Surrogate-model predictions

Formula & Space group & System & Functional & Result \\
\hline
β-Ga2O3 & - & Ga on the O sublattice and the Li-on-Ga substitution side by side & ML-HSE06 & E_B (neutral) 5.21 eV \\
rhombohedral perovskite LaAlO3 & - & Lu at a La site paired with P replacing an Al atom & surrogate HSE06 & binding energy (positive if they attract) (between neutral defects) 0.12 eV \\
zinc-blende GaAs & - & S_As-Li_i pair & ML-predicted HSE06 & binding energy of the pair in charge state 0 -0.03 eV \\
monoclinic HfO2 & - & La at a site normally held by Hf and one P atom in place of a host O atom on neighbouring sites & ML-HSE06 & complex binding energy for total charge +6 1.85 eV \\
α-quartz SiO2 & - & K at an interstitial site with the F_O substitutional defect as its nearest neighbour & ML-predicted HSE06 & binding energy of the pair in charge state +2 -0.86 eV \\
germanium & - & Te_Ge-H_i complex & estimated HSE06 & binding energy of the pair in charge state +1 1.3 eV \\
hexagonal La2O3 & - & nearest-neighbour configuration of the K_i defect and the C_La substitutional defect & surrogate HSE06 & binding energy (attraction positive) for C_La(-4) + K_i(+1) → C_La–K_i(-3) 1.57 eV \\
diamond cubic Si & Fd-3m & Bi replacing a Si atom paired with a Cl_Si substitution & ML-predicted HSE06 & binding energy of the complex formed via Bi_Si(+1) + Cl_Si(0) → Bi_Si–Cl_Si(+1) 1.24 eV \\
rock-salt MgO & - & Be-on-Mg substitution next to the Be_Mg substitutional defect & ML-HSE06 & charge-neutral pair binding energy 0.38 eV \\
zircon (ZrSiO4) & - & single Re atom replacing Si and Te at a site normally held by O side by side & ML-HSE06 & binding energy (positive if they attract) (Re_Si(+1) + Te_O(0) → Re_Si–Te_O(+1)) 0.92 eV \\
wurtzite GaN & P63mc & single Hf atom replacing Ga and substitutional Hf on the Ga site side by side & ML-HSE06 & reaction energy gain for Hf_Ga(+1) + Hf_Ga(+1) + e⁻ → Hf_Ga–Hf_Ga(+1) -0.17 eV \\
wurtzite AlN & P63mc & Mn occupying one Al site as a nearest neighbour of an interstitial Li atom & surrogate HSE06 & binding energy of the complex formed via Mn_Al(+2) + Li_i(+1) → Mn_Al–Li_i(+3) -1.07 eV \\
zinc-blende ZnSe & - & Sn_Zn substitution beside substitutional Cu on the Zn sublattice & ML-predicted HSE06 & binding energy at E_F = the conduction band's bottom 0.2 eV \\
2H-MoS2 & - & Se substituting for S next to Hf on the Mo sublattice & ML-HSE06 & energy lowering upon pairing, Hf_Mo(-2) + Se_S(0) → Hf_Mo–Se_S(-2) -0.01 eV \\
wurtzite ZnO & - & nearest-neighbor pair of the oxygen vacancy and substitutional carbon on the oxygen sublattice & ML-HSE06 & binding energy with the Fermi level at mid-gap 0.38 eV \\
baddeleyite (ZrO2) & - & C_i-K_i complex & estimated HSE06 & pair binding energy at total charge +1 0.37 eV \\